# ML estimates for known or invented materials

BaGaSn2 (Amm2) by ML-DFT-r2SCAN → predicted energy band gap 0.00 eV